# ML estimates for known or invented materials (not simulated directly)

crystal; space group; system; method; remark; result
tetragonal AgMg₂GaTe₄; I4̄2m, No. 121; hydrogen interstitial defect (Hᵢ); an ML model of the study of a defect (r2SCAN+rVV10, against HSE06's band edges, with one trapped carrier's self-interaction removed); further charges may be stable; defect formation energy (DFE) with EF at the center of the band gap, under defect-favoring growth conditions 1.9 eV
amorphous Si₀.₅Ba₀.₃₉Hf₀.₁₁O₁.₆₁; -; -; ML-DFT-r2SCAN; a learned potential made the glass; total dielectric constant (electronic + ionic) 10
amorphous Co₀.₇₆Ta₀.₁₈Al₀.₀₆; -; -; ML-DFT-r2SCAN; "a learned potential made the glass; the modulus is about 15% above a fully relaxed glass's"; elastic modulus 166 GPa
LiVHf5Zr14O39; P1; (100) surface; ML-DFT-r2SCAN; -; surface energy γ 1.4 J m⁻²
tetragonal In₂GeS; I4̄2d, No. 122; magnesium incorporated on the indium sublattice (Mg_{In}); ML-r2SCAN+rVV10 with HSE06 band edges; further charges may be stable; transition level ε(0/-1) measured from the VBM 0.2 eV
amorphous tantalum silicon titanium oxynitride (Si/(Ta+Si+Ti) = 0.36, Ti/(Ta+Si+Ti) = 0.07, N/(N+O) = 0.2); -; -; an ML model of a learned potential; -; ρ 5.4 g/cc
monoclinic KZrNpMoO₉; Cc, No. 9; -; ML-DFT-r2SCAN; -; optical dielectric constant calculated with r2SCAN 4.1
hexagonal Zr; P6/mmm, No. 191; Au at infinite dilution; ML-DFT-r2SCAN; -; enthalpy of solution from the pure element -0.8 eV